Estimates for ideal, clean interfaces

hexagonal MnAs(101̄0)/cubic Fe(110) interface / ML-r2SCAN+rVV10 / separation work 2.6 J/m2